Output of a DFT surrogate for known or invented materials.

When Ti20H17N3O3 in #15 is calculated with ML-r2SCAN+rVV10, the formation enthalpy is -1.03 eV atom⁻¹.
We ran ML-PBEsol on Ag2HgI2 in #166 and found that its G-modulus is 4.72 GPa.
When a V3Sb/InP(001) Schottky contact is calculated with ML-r2SCAN with HSE06 band edges (remark: this method failed a lab check), the ΦBn is 0.39 eV.
When a CoSn2/Ga2AsSb(001) Schottky contact is calculated with ML-r2SCAN, the areal energy density of the interface is 0.58 J/m^2.